SrLaSbS4 in Pnma | ML-r2SCAN+rVV10 (remark: without LO-TO splitting) | maximum zone-center phonon frequency (no LO-TO splitting) 335 cm-1
Sb3O4F in P21/c | ML-r2SCAN0 (remark: without LO-TO splitting) | maximum zone-center phonon frequency (no LO-TO splitting) 799 cm-1
CaLaCoZrO6 in P21 | ML-r2SCAN+U (remark: without LO-TO splitting) | maximum zone-center phonon frequency (no LO-TO splitting) 761 cm-1
RaTa2O6 (radium tantalum oxide) in P21/c | ML-r²SCAN (remark: without LO-TO splitting) | maximum zone-center phonon frequency (no LO-TO splitting) 895 cm-1
Sr2H2O in Ibam | ML-HSEsol (remark: without LO-TO splitting) | maximum zone-center phonon frequency (no LO-TO splitting) 987 cm-1
Ca3Mn3WO6(PO4)2 in P321 | ML-r2SCANh (remark: without LO-TO splitting) | maximum zone-center phonon frequency (no LO-TO splitting) 1079 cm-1
InFe7Ge6 (indium iron germanide) in P21/c | ML-r²SCAN (remark: without LO-TO splitting) | maximum zone-center phonon frequency (no LO-TO splitting) 320 cm-1
SrMnGe (strontium manganese germanide) in P4/nmm | ML-r2SCAN+rVV10 (remark: without LO-TO splitting) | maximum zone-center phonon frequency (no LO-TO splitting) 213 cm-1